These calculated values have been blurred a little, so none is exact

Q: What does approximate HSE06 give for a missing C atom in 4H-SiC?
A: The (+1/0) level measured from the valence band maximum is 1.17 eV.